Learned estimates of DFT results for materials that may not exist:

When the (010) C$_{2}$Fe$_{3}$W surface [Pbcn, no. 60] is calculated with ML-DFT (r2SCAN), the workfunction is 4.32 eV.

When the (100) Mn$_{2}$Pt$_{2}$SiZn surface [P2$_{1}$/m, no. 11] is calculated with ML-DFT (r2SCAN), the workfunction is 4.02 eV.

We ran ML-DFT (r2SCAN) on the (010) surface of RuIrGe8 [C222] and found that its workfunction is 4.68 eV.

We ran ML-DFT (r2SCAN) on the (201) surface of CaCuGa [P213] and found that its workfunction is 3.50 eV.